ML estimates for known or invented materials (not simulated directly).

Calculations on W2Rb3CsS4O4 [Cm] with ML-r2SCAN+rVV10 yield a minimum lattice thermal conductivity κ_min of 0.348 W/(m·K).
Calculations on In20Ga3Ni intermetallic [P-4m2] with ML-r²SCAN (remark: probably metallic, and in good metals electrons carry most of the heat) yield a minimum lattice thermal conductivity κ_min of 0.323 W/(m·K).
Calculations on PrHP4O12 [P6_3/m] with ML-r²SCAN yield a minimum lattice thermal conductivity κ_min of 1.13 W/(m·K).
With ML-r²SCAN, we obtain for MgZrZn [Imma] (remark: probably metallic, and in good metals electrons carry most of the heat) a minimum lattice thermal conductivity κ_min of 0.91 W/(m·K).
Calculations on Na2B10H10 [P6_422] with ML-r²SCAN yield a minimum lattice thermal conductivity κ_min of 1.17 W/(m·K).
Calculations on Sc2NiPdAu2 intermetallic [C2/m] with ML-r²SCAN (remark: probably metallic, and in good metals electrons carry most of the heat) yield a minimum lattice thermal conductivity κ_min of 0.701 W/(m·K).
Calculations on Sr2CaPd8Pt intermetallic [R-3m] with ML-r²SCAN (remark: probably metallic, and in good metals electrons carry most of the heat) yield a minimum lattice thermal conductivity κ_min of 0.651 W/(m·K).
With ML-r²SCAN, we obtain for RhPd2TiGa2 intermetallic [Amm2] (remark: probably metallic, and in good metals electrons carry most of the heat) a minimum lattice thermal conductivity κ_min of 0.92 W/(m·K).
With ML-r²SCAN, we obtain for CrCu4Au intermetallic [F-43m] (remark: probably metallic, and in good metals electrons carry most of the heat) a minimum lattice thermal conductivity κ_min of 0.97 W/(m·K).
Calculations on silver zinc indium fluoride (AgZnInF6) [P-31c] with ML-r²SCAN yield a minimum lattice thermal conductivity κ_min of 0.642 W/(m·K).
Calculations on strontium palladium indium arsenide (Sr2Pd4InAs3) [P-4m2] with ML-r²SCAN (remark: probably metallic, and in good metals electrons carry most of the heat) yield a minimum lattice thermal conductivity κ_min of 0.592 W/(m·K).
Calculations on AlFeSnSbPt12 [P63mc] with ML-r²SCAN (remark: probably metallic, and in good metals electrons carry most of the heat) yield a minimum lattice thermal conductivity κ_min of 0.719 W/(m·K).
With ML-r²SCAN, we obtain for scandium titanium nitride (Sc2TiN3) [P4/nmm] (remark: probably metallic, and in good metals electrons carry most of the heat) a minimum lattice thermal conductivity κ_min of 2.59 W/(m·K).
With ML-r²SCAN, we obtain for CaV4Zn5 intermetallic [P4/mmm] (remark: probably metallic, and in good metals electrons carry most of the heat) a minimum lattice thermal conductivity κ_min of 0.96 W/(m·K).
Calculations on VPdFe intermetallic [Cmcm] with ML-r²SCAN (remark: probably metallic, and in good metals electrons carry most of the heat) yield a minimum lattice thermal conductivity κ_min of 0.96 W/(m·K).
Calculations on VNbLaBaO6 [P-42_1m] with ML-r²SCAN yield a minimum lattice thermal conductivity κ_min of 1.38 W/(m·K).
With ML-r²SCAN, we obtain for Mg3CrO3F3 [P6_3/m] a minimum lattice thermal conductivity κ_min of 1.96 W/(m·K).
Calculations on TaNbIr6 intermetallic [P4/mmm] with ML-r²SCAN (remark: probably metallic, and in good metals electrons carry most of the heat) yield a minimum lattice thermal conductivity κ_min of 1.14 W/(m·K).
With ML-r²SCAN, we obtain for barium copper silver arsenide (Ba2CuAgAs2) [P-6m2] a minimum lattice thermal conductivity κ_min of 0.551 W/(m·K).
Calculations on HfPd8Au2 intermetallic [C2/m] with ML-r²SCAN (remark: probably metallic, and in good metals electrons carry most of the heat) yield a minimum lattice thermal conductivity κ_min of 0.737 W/(m·K).
With ML-r2SCAN+rVV10, we obtain for Sr3SiSnP2C2 [P2_1/c] a minimum lattice thermal conductivity κ_min of 0.759 W/(m·K).
With ML-r2SCAN+U, we obtain for WMo3Al3ScO14 [P2_1/c] a minimum lattice thermal conductivity κ_min of 1.96 W/(m·K).
With ML-r²SCAN, we obtain for PrCo2Ga intermetallic [P2/m] (remark: probably metallic, and in good metals electrons carry most of the heat) a minimum lattice thermal conductivity κ_min of 0.722 W/(m·K).
Calculations on BaCoSn4Sb7Au5 [Pmma] with ML-r²SCAN (remark: probably metallic, and in good metals electrons carry most of the heat) yield a minimum lattice thermal conductivity κ_min of 0.439 W/(m·K).